ML-r2SCAN+rVV10 with HSE06 band edges predicts that Fm-3m SnF3(110) on Pm-3m KNiF3(110) has a valence offset (film less substrate) of 1.04 eV. ML-r2SCAN+rVV10 with HSE06 band edges gives a ZrS₂ (0001)/cubic GeSe (110) junction a valence offset (film less substrate) of -1.53 eV. ML-r2SCAN+rVV10 with HSE06 band edges predicts that a La₂Sn₂O₇ (100)/Mg₃Nb₆O₁₁ (0001) junction has a valence offset (film less substrate) of -3.21 eV. ML-r2SCAN+rVV10 with HSE06 band edges gives a rhombohedral InSe (0001)/hexagonal CuAlO₂ (112̄0) junction a valence offset (film less substrate) of -0.17 eV. ML-r2SCAN+rVV10 with HSE06 band edges gives a SrBiO₃ (011)/Tm₂O₃ (110) junction (remark: 4f levels left out) a valence offset (film less substrate) of 1.41 eV. ML-r2SCAN+rVV10 with HSE06 band edges gives a MgI₂ (0001)/cubic CuI (100) junction a valence offset (film less substrate) of -1.77 eV. ML-r2SCAN+rVV10 with HSE06 band edges predicts that an YPtSb (100)/CsICl₂ (011̄2) junction has a valence offset (film less substrate) of 2.12 eV. ML-r2SCAN+rVV10 with HSE06 band edges predicts that Pnma YF3(010) on Pnma CaSnO3(001), fit 4 has a valence offset (film less substrate) of -2.62 eV. ML-r2SCAN+rVV10 with HSE06 band edges gives Fm-3m MgS(100) on Amm2 BaTiO3(100) a valence offset (film less substrate) of 1.85 eV. ML-r2SCAN+rVV10 with HSE06 band edges predicts that P4/nmm NaMgAs(001) on F-43m SiC(110) has a valence offset (film less substrate) of 0.96 eV. ML-r2SCAN+rVV10 with HSE06 band edges gives a Ca₃V₂O₈ (112̄)/RbSmSe₂ (101̄4) junction (remark: 4f levels left out) a valence offset (film less substrate) of -2.86 eV. ML-r2SCAN+rVV10 with HSE06 band edges predicts that P63/mmc SrAgP(0001) on P63/m Si3N4(0001) has a valence offset (film less substrate) of 2.11 eV. ML-r2SCAN+rVV10 with HSE06 band edges predicts that F-43m GaP(110) on Fm-3m PbF2(110) has a valence offset (film less substrate) of 3.17 eV. ML-r2SCAN+rVV10 with HSE06 band edges gives a NaBr (100)/TlErS₂ (0001) junction (remark: 4f levels left out) a valence offset (film less substrate) of -2.83 eV. ML-r2SCAN+rVV10 with HSE06 band edges gives a K₂PdCl₆ (111)/NaErS₂ (0001) junction (remark: 4f levels left out) a valence offset (film less substrate) of -1.56 eV. ML-r2SCAN+rVV10 with HSE06 band edges gives a BaO₂ (001)/BaMoO₄ (001) junction a valence offset (film less substrate) of 2.06 eV.